Machine-learning estimates, not calculations

According to estimated r²SCAN+rVV10, the C2/m Ta2Te3(20-1)/Pm-3m VIr3(100) interface has an interface separation energy of 1.8 J/m^2.
According to estimated r²SCAN+rVV10, the Pna2_1 MgSiN2(010)/Fm-3m Rb2O(111) interface has an interface separation energy of 0.5 J/m^2.
According to estimated r²SCAN+rVV10, P42/mnm MnF2(100) on P21/c Ba3P14(010) has an interface separation energy of 0.5 J/m^2.
According to estimated r²SCAN+rVV10, the Pm-3m LaCd(110)/Cmcm InPO4(112) interface (remark: this method failed a lab check: work of separation) has an interface separation energy of 2.5 J/m^2.